1. Sr5Nb4O15 in P-3c1, Sr migration by the vacancy mechanism, charge: 2, path: the easiest: ML-HSE06 on a learned potential's paths activation energy for migration 0.64 eV
2. SiSb<sub>4</sub>Se<sub>8</sub> in F-43m: ML-r2SCAN and r2SCAN+rVV10 static dielectric constant ε<sub>0</sub> 27.6
3. Ti4AuNi7Al4 in P4/mmm, (113) surface: ML-DFT (r2SCAN) surface energy γ 1.97 J m-2
4. BaTi<sub>0.75</sub>Hf<sub>0.25</sub>O<sub>3</sub>–Pb<sub>0.5</sub>Ba<sub>0.5</sub>SnO<sub>3</sub> heterointerface, pseudomorphic on SrHfO<sub>3</sub>(001): an ML model of a dielectric-dependent hybrid + SOC (remark: this method failed a lab check) CBM of Ba<sub>0.5</sub>Pb<sub>0.5</sub>SnO<sub>3</sub> relative to BaHf<sub>0.25</sub>Ti<sub>0.75</sub>O<sub>3</sub> -0.43 eV